Surrogate-model predictions

{"formula": "monoclinic HfO2", "case": "Se_O-Sn_Hf complex", "xc": "ML-predicted HSE06", "remark": "shallow levels aren't counted", "position of the +4/+2 level above the VBM [eV]": 1.21}